Machine-learning estimates, not calculations

ML-estimated HSE06 hybrid DFT run on θ-Al₂O₃ (space group C2/m, #12), (Clᵢ–Li_Al) defect complex finished: binding energy (positive if they attract) (Li_Al(+1) + Cl_i(+2) → Li_Al–Cl_i(+3)) = 1.54 eV